# ML estimates

an ML model of a learned potential run on a-Si0.76Sr0.24O1.76 finished: mass density (ρ) = 2.8 g/cm3
ML-r2SCAN run on Sr6Ru3O12Cl2 (P-3m1, trigonal) finished: effective hole mass = 10 m_e
ML-r2SCAN run on lanthanum (P63/mmc, hexagonal), isolated Sn impurity finished: enthalpy of solution from the pure element = -1.8 eV
ML-r2SCAN run on LaAl3Cu3Pb2O11 (P3m1, trigonal) finished: rigidity modulus = 55 GPa
ML-HSE06 run on MgZn6CdSe2S6 (I-42m), Mg vacancy (remark: further charges may be stable) finished: transition level ε(−1/0) measured from the VBM = 1.0 eV
ML-r2SCAN run on Bi2O3 (P31), (10-10) surface finished: valence band maximum below the vacuum level = 5.4 eV
ML-r2SCAN with hybrid band edges run on a-Al0.8Nd0.2O0.91N0.39–Ge interface (remark: a learned potential made the glass; this method failed a lab check; 4f levels left out) finished: CBO (Al0.8Nd0.2O0.91N0.39 relative to Ge) = 2.3 eV
ML-r2SCAN+rVV10 run on a-Ti0.4Sb0.33Se0.27 (remark: a learned potential made the glass) finished: mass density (ρ) = 5.4 g/cm3
ML-r2SCAN run on crystalline Ta3Mo/a-ZrO2 (remark: a learned potential made the glass) finished: work of separation with slabs frozen at the interface geometry = 3.5 J/m²
ML-HSE06 with spin–orbit coupling run on InP0.6875As0.3125–Ga0.4375In0.5625As heterointerface, coherently strained to (001)-oriented GaAs0.375P0.625 (remark: this method failed a lab check) finished: valence band offset (InAs0.3125P0.6875 relative to In0.5625Ga0.4375As) = -0.3 eV
ML-r2SCAN+rVV10 run on amorphous Ge39W18Te43 (remark: a learned potential made the glass) finished: Young's modulus of elasticity = 41 GPa
ML-r2SCAN run on copper niobium sulfide (P-43m, cubic), neutral sulfur vacancy, in the sulfur-rich limit finished: defect formation enthalpy ΔH_f = 4.2 eV
ML-HSE06+D3 run on Sr4GeS4O (R3m, rhombohedral) finished: predicted band-gap energy = 2.8 eV
ML-r2SCAN+rVV10 with HSE06 band edges run on ZnO(10-10) (P63mc)/SrCN2(11-20) (R-3m) finished: valence band offset (ZnO relative to SrCN2) = -0.7 eV
ML-r2SCAN run on Ag4TeS5 (I4/m) (remark: without LO-TO splitting) finished: ω_max(Γ) = 244 cm-1
ML-r2SCAN run on a-Zn0.77Si0.17Ge0.06O1.23 (remark: a learned potential made the glass) finished: dielectric constant κ (static) = 11
ML-r2SCAN run on CaGa on amorphous SiO2 (remark: a learned potential made the glass) finished: work of separation with slabs frozen at the interface geometry = 2.2 J/m²
ML-r2SCAN with HSE06 band edges run on VGe2 on CdS(000-1) (remark: this method failed a lab check) finished: Schottky barrier Φ_n = 0.3 eV
ML-r2SCAN run on La2Pt4O11 (C2/m, monoclinic) finished: bulk modulus B_0 = 154 GPa
ML-r2SCAN+rVV10 run on Pt(111) (Fm-3m) on top of TlF(100) (Pbcm) (remark: this method failed a lab check) finished: ideal work of separation = 0.9 J/m²
ML-RPBE run on HfTi3B8 (P-3m1), (0001) surface finished: O adsorption energy (RPBE) = -2.3 eV
ML-r2SCAN run on NaAcRuH6 (P3m1, trigonal) (remark: without LO-TO splitting) finished: ω_max(Γ) = 1858 cm-1
ML-HSE06 run on Ga4NbO8(10-1) (C2/m, monoclinic), from the bulk band edges finished: valence band maximum below the vacuum level = 4.8 eV
ML-r2SCAN run on Li solute in Co at 750 K finished: GB segregation free energy = -0.2 eV
ML-r2SCAN run on amorphous boron-nitrogen-hydrogen (40 at.% B, 25 at.% N and 35 at.% H, 2.495 g/cm3) (remark: a learned potential made the glass) finished: dielectric constant κ (static) = 8
ML-r2SCAN run on Ti2AlN/CdSe(10-10) interface finished: areal energy density of the interface = -1.0 J/m²
ML-r2SCAN+U and HSE06 run on magnesium fluoride (P42/mnm, tetragonal) finished: high-frequency dielectric constant = 1.9
ML-r2SCAN run on CsAgF4 (I4/mcm) finished: formation energy from the elements = -1.9 eV/atom
ML-PBE0 run on potassium perrhenate (R3, rhombohedral) (remark: without LO-TO splitting) finished: ω_max(Γ) = 1022 cm-1
ML-r2SCAN+rVV10 with HSE06 band edges run on Cr(110) on NaTaO3(010) (orthorhombic perovskite structure) finished: Schottky barrier Φ_n = 0.1 eV
ML-r2SCAN run on Mg2Si9Ni25Ir (Pmmm, orthorhombic) finished: bulk modulus B_0 = 214 GPa
ML-r2SCAN+rVV10 run on La2MgTlAtBr8 (P-1, triclinic) finished: electron effective mass = 9 m_e